compound	theory	remark	result
non-crystalline As$_{0.07}$P$_{0.18}$Te$_{0.75}$	ML-DFT-r2SCAN	a learned potential made the glass	static dielectric constant 33.4
non-crystalline Sn$_{0.53}$Mg$_{0.27}$Ga$_{0.2}$O$_{1.63}$	ML-r2SCAN+rVV10	a learned potential made the glass	formation energy E$_f$ -2.06 eV atom⁻¹